Estimated by a model fitted to DFT

1. 4H-SiC [P6₃mc], Ag_Si-Cl_C associate: ML-estimated HSE (remark: shallow levels aren't counted) E(+1/0) - E_VBM 1.69 eV
2. monoclinic HfO₂, B_Hf-Zr_Hf associate: estimated HSE (remark: shallow levels aren't counted) E_CBM - E(+1/0) 5.05 eV